Pd2SnSb in Pmc21 / ML-DFT-r2SCAN / bulk modulus 111 GPa